Estimates from a network trained on simulations for real and hypothetical materials (not simulated directly).

With ML-r2SCAN meta-GGA, we obtain for Mo6CoNi (P4/mmm) a predicted energy gap of 0.00 eV.

Calculations on VRhGa (Pnma) with ML-r2SCAN meta-GGA yield a predicted energy gap of 0.00 eV.

With ML-r2SCAN meta-GGA, we obtain for orthorhombic Lu6GaSn2Pd6Pt3 (Cmcm) a predicted energy gap of 0.00 eV.

Calculations on trigonal Ti8CoTe16Mo7 (P-3m1) with ML-r2SCAN meta-GGA yield a predicted energy gap of 0.00 eV.

Calculations on Cd2As6W3O23 (P-1) with ML-r2SCAN meta-GGA yield a predicted energy gap of 1.96 eV.

With ML-r²SCAN+rVV10, we obtain for InNbCl3 (R-3) a predicted energy gap of 0.47 eV.

Calculations on ScIr3Ge2 (P-3m1) with ML-r2SCAN meta-GGA yield a predicted energy gap of 0.00 eV.

With ML-r2SCAN meta-GGA, we obtain for tetragonal HfCuAl2 (P4/mmm) a predicted energy gap of 0.00 eV.